Estimated by a model fitted to DFT

Formula & Space group & System & Method & Migration barrier [eV] \\
\hline
3C-silicon carbide & F-43m, cubic & vanadium hopping between interstitial positions, doubly positive & ML-predicted DFT-r2SCAN & 2.8 \\